Rough figures, taken from calculations and perturbed at random

formula  space group  system  method  result
cubic Sc2O3  Ia-3  F on O's site next to Si on Sc's site  approximate HSE  binding energy (positive if they attract) (F_O(-1) + Si_Sc(-1) → F_O–Si_Sc(-2)) 1.08 eV
α-SnO  -  Ga–Ga complex (GaSn–GaSn)  approximate HSE  binding energy (positive if they attract) (Ga_Sn(-1) + Ga_Sn(-1) → Ga_Sn–Ga_Sn(-2)) 0.16 eV
ZnTe  F-43m  As migration by the vacancy mechanism, zinc-blende, on Te's site, paired with a vacancy of Te, charge +1  approximate r²SCAN  migration barrier (in all three dimensions) 1.98 eV
low quartz (SiO2)  -  O–S complex (O_{i}–S_{O})  approximate HSE  binding energy (positive if they attract) (S_O(0) + O_i(-2) → S_O–O_i(-2)) 0.61 eV